Formula, Symmetry, System, Method, Remark, Result
Nb2Sr3O8, R-3m, (11-20) surface, ML-r2SCAN, -, surface energy 0.71 J/m²
RuAl(110) on wolframite-type ZnWO4(010), -, -, ML-r2SCAN+rVV10 with HSE06 band edges, -, electron barrier 0.50 eV
"HfSiO4–AgMo interface, interfacial oxygen 2 nm⁻²", -, -, ML-r2SCAN, a learned potential made the glass, unrelaxed work of separation 0.99 J/m²
SiAsS glass (atomic ratio Si:As:S = 5:12:83), -, -, ML-r2SCAN+rVV10, a learned potential made the glass, Young's modulus 10.7 GPa
Cd4OHS3Cl, P21/m, -, ML-r2SCAN+rVV10, -, predicted band gap 1.67 eV
In8CAs7S31F, P1, -, ML-r2SCAN+rVV10, -, predicted band gap 1.94 eV
HgNa2Rb2P2, R-3m, -, ML-r2SCAN+rVV10, -, formation energy -0.47 eV per atom
ZnPdIr, F-43m, "Ir hopping between interstitial positions, path: the easiest", ML-HSE06 on a learned potential's paths, -, migration barrier 0.85 eV
face-centered cubic zinc, -, dilute limit of Al doping, ML-r2SCAN, -, heat of solution from its element 0.05 eV
Nb dissolved in Al at 700 K, -, -, ML-r2SCAN, -, free energy of segregation to grain boundaries -0.37 eV
Bi2Te3O9, P21/c, -, ML-HSE06, -, formation energy -1.05 eV per atom
Zn3Si2Bi2O10, R-3m, -, ML-r2SCANh, without LO-TO splitting, highest zone-center phonon 1013 cm⁻¹
IrFeZnO6, P-31c, -, ML-r2SCAN, -, mean linear thermal expansion at 300 K 9.9 ppm/K
RuSn2NbScMg15, Pmma, (201) surface, ML-r2SCAN, -, work function 3.68 eV
Co2LaSi, P63/mmc, -, ML-r2SCAN+rVV10, -, shear modulus 45.0 GPa
Ca2N/SiGe(110), -, -, ML-r2SCAN, -, interface energy 0.02 J/m²